BiSSbO6 [Cmm2] was studied in ML-r²SCAN+U, where its electron effective mass m* equals 0.90 m_0. TiO₂-Al₂O₃-HfO₂ glass (molar ratio 64.7:15.6:19.7) was studied in ML-r²SCAN+rVV10 (remark: a learned potential made the glass), where its modulus of elasticity in tension equals 139 GPa. Within ML-HSE06, BaLu5F17 [P1] is found to have a clamped-ion dielectric permittivity ε(∞) of 2.38. The (023) surface of YMo2N3 [Cmcm] was studied in ML-r²SCAN, where its surface energy equals 1.63 J m-2. Sc in Ni at 550 K was studied in ML-r²SCAN, where its free energy of grain boundary segregation equals -0.95 eV. Sm(HCS₂)₃ [R3] was studied in ML-r²SCAN, where its K_0 equals 13.3 GPa. InRu on an a-HfSiO₄ substrate was studied in ML-r²SCAN (remark: a learned potential made the glass), where its rigid work of separation equals 0.29 J m-2. La₂Ba₃Se₆ [R3̄c] was studied in ML-r²SCAN and PBEsol+U, where its clamped-ion dielectric permittivity ε(∞) equals 6.15. crystalline CrNi on an a-Al₂O₃ substrate was studied in ML-r²SCAN (remark: a learned potential made the glass), where its rigid work of separation equals 2.43 J m-2. a TiSb/In₂AsP(001) Schottky junction was studied in ML-r²SCAN, where its interface energy per unit area equals 0.28 J m-2. Within ML-r²SCAN, HfBePbO₄ [Cm] is found to have an electron effective mass m* of 0.65 m_0. monolayer BiOCl on MoSi2(110) was studied in ML-r²SCAN+rVV10 with HSE06 band edges (remark: this method failed a lab check), where its Schottky barrier height for electrons equals -0.45 eV. Within ML-r²SCAN+U+rVV10, VTl₃Cl₇ [P6₃] is found to have a hole mass of 1.83 m_0. In0.75Al0.25As/In0.25Al0.75As on GaSb(110) was studied in ML-HSE06+SOC (remark: this method failed a lab check), where its conduction band offset of In₀.₂₅Al₀.₇₅As with respect to In₀.₇₅Al₀.₂₅As equals 0.48 eV. Al₀.₁₂₅Ga₀.₈₇₅As₀.₈₇₅Sb₀.₁₂₅/Al₀.₅Ga₀.₅As₀.₀₆₂₅Sb₀.₉₃₇₅ on GaAs(001) was studied in ML-HSE06+SOC (remark: this method failed a lab check), where its conduction band offset of Al₀.₅Ga₀.₅As₀.₀₆₂₅Sb₀.₉₃₇₅ with respect to Al₀.₁₂₅Ga₀.₈₇₅As₀.₈₇₅Sb₀.₁₂₅ equals 0.02 eV. AlCdNaF₆ [P6₃22] was studied in ML-r²SCAN, where its average LTC at 300 K excluding isotope scattering, from r2SCAN Boltzmann transport calculations equals 2.65 W/mK. Zr₀.₆₃Si₀.₃₂La₀.₀₅O₀.₉₃N₀.₇ glass was studied in ML-r²SCAN (remark: a learned potential made the glass), where its static dielectric constant equals 20.9. Within ML-HSE06, RhSi₃P₃ (0 0 1) [P2₁] (from the bulk band edges) is found to have an ionisation energy of 5.88 eV. Lu₂POBr [P3m1] (at a temperature of 300 K) was studied in ML-r²SCAN, where its κ_lat without phonon-isotope scattering equals 5.8 W/mK. Al₂NiI₆Cl₂ [P3̄] was studied in ML-r²SCAN+U+rVV10, where its estimated bandgap energy equals 1.98 eV. Within ML-r²SCAN+rVV10, the monoclinic Nb₂Se(001)/rhombohedral Ti₅Al₂C₃(0001) interface (remark: this method failed a lab check) is found to have a separation work of 2.77 J m-2. GeO₂-ZnO-La₂O₃ glass (molar ratio 89.8:8.2:2) was studied in ML-r²SCAN (remark: a learned potential made the glass), where its static dielectric constant equals 7.17. InPd₅Mn₂ (0 4 1) [Pbam] was studied in an ML model of the study of adsorption in HSE06+D4 (starting from r²SCAN's structures), where its HSE06+D4 adsorption energy of oxygen equals 0.57 eV. ZnO-GeO₂-In₂O₃ glass (molar ratio 63:28.3:8.7) was studied in ML-r²SCAN (remark: a learned potential made the glass), where its static dielectric constant equals 12.2.